formula & space group & case & method & formation enthalpy [eV] \\
\hline
monoclinic In2 Li4 Lu2 N7 Sb1 Zr2 & Pm & neutral N monovacancy, N-rich chemical potentials & ML-DFT-r2SCAN & 3.20 \\
cubic Hg3 Mg1 Te4 & P$\bar{4}$3m & neutral Mg monovacancy, Mg-rich chemical potentials & ML-r²SCAN+rVV10 & 3.15 \\
hexagonal Co3 Fe8 O16 Zn1 & P6$_3$mc & neutral O monovacancy, O-rich chemical potentials & ML-r²SCAN+U & 4.12 \\
tetragonal N1 Nb1 Sc1 & P4/nmm & neutral N monovacancy, N-rich chemical potentials & ML-DFT-r2SCAN & 4.17 \\